# Output of a DFT surrogate for possibly hypothetical materials (not first-principles results)

Crystal, Functional, Electron injection barrier [eV]
Pt3Sn(111)/HfO2(110) (polar orthorhombic hafnia type) stack, ML-r2SCAN+rVV10 with HSE06 band edges, 3.27
Au(001)/fluorite-type CaF2(110) stack, ML-r2SCAN+rVV10 with HSE06 band edges, 5.32
In(101)/antifluorite-type Na2O(110) stack, ML-r2SCAN+rVV10 with HSE06 band edges, 0.44
Hf(0001) on Zr-ended CaZrO3(010) (orthorhombic perovskite structure), ML-r2SCAN+rVV10 with HSE06 band edges, 1.33
Pd(001)/berlinite-type AlPO4(10−12) stack, ML-r2SCAN+rVV10 with HSE06 band edges, 3.34
CuAu(101)/rock salt-type LiF(110) stack, ML-r2SCAN+rVV10 with HSE06 band edges, 6.30
Pb(111)/X1 oxyorthosilicate-type La2SiO5(−101) stack, ML-r2SCAN+rVV10 with HSE06 band edges, 2.78
Ni(111)/BaO-ended cubic perovskite-type BaTiO3(001) stack, ML-r2SCAN+rVV10 with HSE06 band edges, 1.81
In(101)/rock salt-type KBr(110) stack, ML-r2SCAN+rVV10 with HSE06 band edges, 2.18
Os(0001) on BaWO4(001) (scheelite structure), ML-r2SCAN+rVV10 with HSE06 band edges, 2.21
Sn(100)/fluorite-type CeO2(111) stack, ML-r2SCAN+rVV10 with HSE06 band edges, 0.82
Bi(0001)/rhombohedral oxyfluoride-type YOF(0001) stack, ML-r2SCAN+rVV10 with HSE06 band edges, 3.09
Ti(0001)/scheelite-type LiYF4(101) stack, ML-r2SCAN+rVV10 with HSE06 band edges, 3.10
CuAu(101)/thortveitite-type Y2Si2O7(110) stack, ML-r2SCAN+rVV10 with HSE06 band edges, 2.89
CuAu(101)/ZrO2(100) (polar orthorhombic hafnia type) stack, ML-r2SCAN+rVV10 with HSE06 band edges, 1.53
Ir(001)/C(110) (diamond type) stack, ML-r2SCAN+rVV10 with HSE06 band edges, 4.05
Cu(001) on SnO2(100) (rutile structure), ML-r2SCAN+rVV10 with HSE06 band edges, -0.35
Ca(001) on ZrSiO4(101) (zircon structure), ML-r2SCAN+rVV10 with HSE06 band edges, 1.41
AgMg(110)/lithium niobate-type LiNbO3(11−20) stack, ML-r2SCAN+rVV10 with HSE06 band edges, 0.55
Fe(110)/HfO2(111) (baddeleyite type) stack, ML-r2SCAN+rVV10 with HSE06 band edges, 1.68
Ir(111)/In2O3(0001) (corundum type) stack, ML-r2SCAN+rVV10 with HSE06 band edges, 0.42
Au(001) on BaF2(110) (fluorite structure), ML-r2SCAN+rVV10 with HSE06 band edges, 4.90
TiAl(101)/BaO-ended cubic perovskite-type BaTiO3(001) stack, ML-r2SCAN+rVV10 with HSE06 band edges, 0.05
CuZn(110)/thortveitite-type Sc2Si2O7(110) stack, ML-r2SCAN+rVV10 with HSE06 band edges, 1.94
RuAl(110)/spinel-type MgAl2O4(001) stack, ML-r2SCAN+rVV10 with HSE06 band edges, 3.25
Ag(111)/B-type pentoxide-type Nb2O5(100) stack, ML-r2SCAN+rVV10 with HSE06 band edges, 0.28
Tl(0001)/bismite-type Bi2O3(010) stack, ML-r2SCAN+rVV10 with HSE06 band edges, 1.01
Ru(0001)/Sn-ended orthorhombic perovskite-type CaSnO3(010) stack, ML-r2SCAN+rVV10 with HSE06 band edges, 1.43
Pd(001)/rutile-type SnO2(110) stack, ML-r2SCAN+rVV10 with HSE06 band edges, 0.16
Cu3Au(111)/Li-ended γ-LiAlO2-type LiAlO2(101) stack, ML-r2SCAN+rVV10 with HSE06 band edges, 3.03
La(001)/wurtzite-type GaN(10−10) stack, ML-r2SCAN+rVV10 with HSE06 band edges, 1.00
CuZn(110)/lithium niobate-type LiNbO3(11−20) stack, ML-r2SCAN+rVV10 with HSE06 band edges, 0.75